| Formula | Symmetry | Theory | Remark | Result |
|---|---|---|---|---|
| Bi₃Cu₂ | #164 | ML-r²SCAN | - | −ε′/ε″ (633 nm) 1.05 |
| SrCuCr₂O₈ | #12 | ML-r2SCAN+U shifted to the HSE06 gap | - | direct absorption coefficient at 589 nm 0.0 per μm |
| a-Ge₀.₂₇Sb₀.₄₅S₀.₂₈ | - | ML-r2SCAN+rVV10 | a learned potential made the glass | mean bond distance 2.612 Å |
| Ni₃Al₂O₂ | #60 | ML-GGA-PBEsol | - | tensile modulus 186 GPa |
| Sc₃RuRh₂Ga₃ | #189 | ML-r²SCAN | - | interband ε_2 at 0.5 eV 85 |
| Sc₃MnC₄ | #71 | ML-r²SCAN | - | magnitude of the spin polarisation of the Fermi-level density of states 0.0 % |
| Co3MnF12 | P-1 | ML-r2SCAN+U | - | d ln M/d ln V 0.04 |
| AgCa2Mg9 | R-3m | ML-r²SCAN | - | interband ε_2 at 0.75 eV 66 |
| Cr₂Ga₂Pt₂Se₇S | #115 | ML-r2SCAN+rVV10 | - | magnitude of the spin polarisation of the Fermi-level density of states 3.2 % |
| C₉H₁₂O₄ | #1 | ML-r2SCAN shifted to the HSE06 gap | - | predicted offset of the absorption onset above the band gap 0.085 eV |
| KSrNi₂As₄ | #38 | ML-r²SCAN | - | second-order elastic constant C33 112 GPa |
| SrLa2Te4 | I-42d | ML-r2SCAN+rVV10 and r2SCAN | - | highest thickness-shear piezoelectric coupling K² 1.6 % |